A fitted model's guesses for materials that may not exist (not first-principles results)

We ran ML-r²SCAN+rVV10 on a film of indium(101) on rutile-structured tin dioxide (101) (remark: this method failed a lab check) and found that its ideal work of separation is 1.4 J/m².